Machine-learning estimates, not calculations

estimated r2SCAN+rVV10 predicts that a RbCl (110)/YOF (0001) junction has a work of separation of 0.28 J/m². estimated r2SCAN+rVV10 gives R-3c Fe2O3(01-12) on C2/c Nb2O5(100) a work of separation of 2.42 J/m². estimated r2SCAN+rVV10 gives I4/mmm VNi3(112) on Pnma SrCO3(100) (remark: this method failed a lab check: work of separation) a work of separation of 1.01 J/m². estimated r2SCAN+rVV10 gives Fd-3m LaPt2(111) on P-3m1 MgCl2(0001) (remark: this method failed a lab check: work of separation) a work of separation of 0.46 J/m². estimated r2SCAN+rVV10 gives Fd-3m YPt2(110) on P6/mmm ZrB2(10-11) a work of separation of 3.58 J/m². estimated r2SCAN+rVV10 predicts that a MgAg (100)/PtSe2 (0001) junction has a work of separation of 1.27 J/m². estimated r2SCAN+rVV10 predicts that a BAs (111)A/MgAl2C2 (0001) junction has a work of separation of 2.1 J/m². estimated r2SCAN+rVV10 gives a TaSi2 (10-10)/Pb3O4 (100) junction (remark: this method failed a lab check: work of separation) a work of separation of 3.12 J/m². estimated r2SCAN+rVV10 gives a SrCaGe (001)/Sr2Ge (001) junction a work of separation of 1.39 J/m². estimated r2SCAN+rVV10 predicts that Fd-3m LaPt2(110) on Cmcm LaRh(001) has a work of separation of 2.57 J/m². estimated r2SCAN+rVV10 gives a VTc (110)/LiO (11-20) junction (remark: this method failed a lab check: work of separation) a work of separation of 5.59 J/m². estimated r2SCAN+rVV10 gives a δ-NbN (100)/Zr9S2 (001) junction a work of separation of 3.21 J/m². estimated r2SCAN+rVV10 gives P-1 Fe3Al2Si3(001) on I4/mmm La2O2Te(101) a work of separation of 1.39 J/m². estimated r2SCAN+rVV10 predicts that R-3m NaErS2(0001) on F-43m GaAs(111)A has a work of separation of 0.59 J/m². estimated r2SCAN+rVV10 gives an AlP (110)/NdSF (001) junction a work of separation of 0.66 J/m². estimated r2SCAN+rVV10 predicts that R3m MoS2(0001) on I-42d AgAlS2(110) has a work of separation of 0.24 J/m². estimated r2SCAN+rVV10 gives a CaWO4 (112)/trigonal SiO2 (01-11) junction a work of separation of 1.33 J/m². estimated r2SCAN+rVV10 gives Fm-3m NiSi2(111) on I-42d CdSiAs2(110) (remark: this method failed a lab check: work of separation) a work of separation of 1.16 J/m². estimated r2SCAN+rVV10 gives P4/nmm BiOBr(001) on Cmcm BaCu4S3(010) a work of separation of 0.42 J/m². estimated r2SCAN+rVV10 predicts that Im-3m Nb(111) on Cmc21 ZrGeTe4(010) (remark: this method failed a lab check: work of separation) has a work of separation of 2.5 J/m². estimated r2SCAN+rVV10 predicts that a SrAg5 (10-10)/Pt2Ge3 (100) junction has a work of separation of 2.03 J/m². estimated r2SCAN+rVV10 predicts that a K2S (111)/PbSe (100) junction has a work of separation of 0.35 J/m². estimated r2SCAN+rVV10 gives P63/mmc Er(0001) on Pna21 ZnGeN2(100) (remark: this method failed a lab check: work of separation) a work of separation of 3.43 J/m². estimated r2SCAN+rVV10 predicts that a LiBr (100)/rhombohedral LaAlO3 (01-12) junction has a work of separation of 0.79 J/m².